Surrogate-model predictions

Formula, Space group, System, Functional, Remark, Result
GaP, -, "As(P) diffusing via V(P) [+1], zinc-blende", ML-HSE06, -, migration enthalpy 2.83 eV
zinc-blende GaAs, -, "Cd(i), q = 0", ML-r2SCAN, -, rate-limiting migration barrier 0.81 eV
monoclinic ZrO2, -, 1NN complex of substitutional Sc on the Zr site with the Cr interstitial, ML-predicted HSE06, -, fixed-charge binding energy (q = -2) 0.02 eV
alpha-Al2O3, -, Zn atom occupying an Al site beside Be substituting for Al, ML-estimated HSE06, -, "energy lowering upon pairing, Be_Al(0) + Zn_Al(0) → Be_Al–Zn_Al(0) 0.56 eV"
HfZrO4, Pc, "Sr on Hf's site next to interstitial Co, an ordered alloy", surrogate HSE06, -, binding energy (positive if they attract) (between neutral defects) 5.55 eV
zinc-blende ZnSe, -, Ti on Zn's site next to interstitial H, ML-HSE06, -, binding energy when E_F lies at mid-gap 0.35 eV
CaF2, Fm-3m, "Y hopping via vacancies, fluorite-type, on Ca's site, paired with a vacancy of Ca, charge -1", estimated HSE06, -, migration energy 2.75 eV
zinc-blende GaSb, -, Zr substituting Ga and migrating via a Ga vacancy [-1], ML-estimated HSE06, -, migration energy 2.05 eV
zinc-blende InP, -, S on P's site next to interstitial Fe, surrogate HSE06, -, charge-conserving binding energy for S_P(+1) + Fe_i(+1) → S_P–Fe_i(+2) -0.39 eV
wurtzite GaN, P63mc, Sc at a site normally held by Ga immediately neighbouring a single K atom replacing Ga, ML-HSE06, shallow levels aren't counted, thermodynamic charge transition level (+2/+1) from the valence band 0.01 eV
diamond-cubic Ge, Fd-3m, first-neighbour pair formed by a vacant Ge site and a single Co interstitial, estimated HSE06, shallow levels aren't counted, transition level below conduction band (-2/-3) 0.14 eV
"hafnon, HfSiO4", -, F_O-Te_O complex, ML-estimated HSE06, shallow levels aren't counted, +4/+3 ionization level above the VBM 0.37 eV
wurtzite ZnO, -, F atom occupying an O site next to a Li_i interstitial, ML-predicted HSE06, -, binding energy (positive if they attract) (F_O(+1) + Li_i(+1) → F_O–Li_i(+2)) -0.54 eV
beta-Ga2O3, C2/m, N interstitial beside a H atom at an interstitial site, ML-HSE06, -, binding energy of the neutral pair 2.8 eV
β-Si3N4, -, P on the Si site next to interstitial Mn, ML-predicted HSE06, -, "complex binding energy, P_Si(-3) + Mn_i(0) → P_Si–Mn_i(-3) 1.94 eV"
wurtzite AlN, P63mc, zinc replacing an aluminum atom beside iron on the aluminum site, surrogate HSE06, -, complex binding energy for total charge -1 0.09 eV